In place of calculations or measurements, all entries below give a machine-learned model's estimate of what the named method would yield. Some random noise has been added.

If you need the work of separation after relaxation for BeO (11-20) covered first with phosphorus at 0.69 monolayer coverage and then with Ta (110) (remark: this method failed a lab check: a work of adhesion's change between two substrates), ML-predicted r2SCAN+rVV10 gives 0.3 J/m^2.
Result for TiN (001)/TaN-terminated Ta2N (-12-11) with 0.21 ML of boron between film and substrate (remark: not checked against measurements), ML-predicted DFT-r2SCAN level, relaxed work of separation (cost per unit area of detaching the film, with the impurity on the more favourable face): 2.2 J/m^2.
Entry for a layer of RuAl (110) on a substrate of ScB2 (10-11) with 0.71 ML of oxygen sandwiched between them (remark: not checked against measurements): ML-predicted DFT-r2SCAN film-substrate work of separation (including relaxation, with the impurity remaining on the surface where it is more stable) = about 0.6 J/m^2.
In the case of RuAl (110) in contact with SrHfO3 (001) across an interface containing sulfur at 2.1 atoms per nm² (remark: this method failed a lab check: a work of adhesion's change between two substrates), the relaxed separation work (lower of the values for leaving the impurity on the film or on the substrate) from ML-predicted r2SCAN+rVV10 is about 0.9 J/m^2.
Property: relaxed separation energy per unit area; system: In (101) bonded to VSi-terminated V3Si (001) with 3.7 atoms/nm² of fluorine in between (remark: this method has passed no lab check, and failed one on pairs that react); ML-predicted r2SCAN+rVV10 value: 1.77 J/m^2.
As for Nb (110)/Ta-terminated Ta2B (001) with boron at 9.0 atoms per nm² between film and substrate (remark: not checked against measurements), the relaxed separation work (lower of the values for leaving the impurity on the film or on the substrate) with ML-predicted DFT-r2SCAN comes out at 4.96 J/m^2.
For reference, the ML-predicted DFT-r2SCAN relaxed work of adhesion for the Ag (111)/YF3 (111) stack with a sheet density of 8.4e14 chlorine atoms per cm² between the layers (remark: not checked against measurements) is about 0.08 J/m^2.
The ML-predicted DFT-r2SCAN number for the work of separation of the Tl (0001)/Mo2C (110) junction incorporating 2.5 atoms/nm² of chlorine (remark: not checked against measurements) is 0.77 J/m^2.
Note that the ML-predicted DFT-r2SCAN relaxed adhesion energy (work per area to split the interface, minimized over which surface keeps the impurity) for B-terminated MgB2 (0001) covered first with 8.2 atoms of zirconium per square nanometre and then with In (101) (remark: not checked against measurements) is 2.6 J/m^2.
The ML-predicted r2SCAN+rVV10 data give the film-substrate work of separation (including relaxation, with the impurity remaining on the surface where it is more stable) for In (101) on C-terminated W2C (110) with 13.8 nitrogen atoms per square nanometre between them (remark: this method has passed no lab check, and failed one on pairs that react) as about 0.98 J/m^2.
For an overlayer of Rh (001) on LaPO4 (010) with a sheet density of 7.0e14 phosphorus atoms per cm² at the buried interface (remark: not checked against measurements), the relaxed work of separation expected from ML-predicted DFT-r2SCAN is 0.0 J/m^2.
The table lists the ML-predicted r2SCAN+rVV10 separation energy per unit area (after relaxation, impurity kept on the side that minimizes the energy) for Sn (100) in contact with OsB2 (210) across an interface containing nitrogen at an areal density of 1.7 nm^-2 (remark: this method has passed no lab check, and failed one on pairs that react) as 1.73 J/m^2.
For Fe (110) in contact with Sn-terminated Zr2SnC (0001) across an interface containing an amount of nitrogen equivalent to 0.79 ML (remark: not checked against measurements), we find the ML-predicted DFT-r2SCAN film-substrate work of separation (including relaxation, with the impurity remaining on the surface where it is more stable) to be 0.21 J/m^2.
Going by ML-predicted DFT-r2SCAN, the impurity-modified work of separation for Pt (111) bonded to VN (001) with 6.5e14 atoms/cm² of fluorine in between (remark: not checked against measurements) should be 0.04 J/m^2.
